{"compound": "Fm-3m Pt(111) on Fm-3m Na2Se(111), fit 2", "method": "ML-r²SCAN+rVV10 with HSE06 band edges", "remark": "this method failed a lab check", "n-type SBH [eV]": 0.88}
{"compound": "Mo3Rh on amorphous ZrO2 with 4.5 O/nm² between them", "method": "ML-r2SCAN", "remark": "a learned potential made the glass", "unrelaxed work of adhesion [J/m2]": 3.11}